ML-DFT-r2SCAN gives the amorphous hafnium silicate–Hf$_3$V interface (remark: a learned potential made the glass; this method failed a lab check) an EWF of 3.94 eV.
ML-HSE06 + spin-orbit coupling gives the In$_x$Ga$_{1-x}$As (x = 0.4375)/In$_{0.5}$Al$_{0.5}$As$_{0.875}$Sb$_{0.125}$ heterojunction on AlP(001) (remark: this method failed a lab check) a valence band offset of In$_{0.4375}$Ga$_{0.5625}$As with respect to In$_{0.5}$Al$_{0.5}$As$_{0.875}$Sb$_{0.125}$ of 0.02 eV.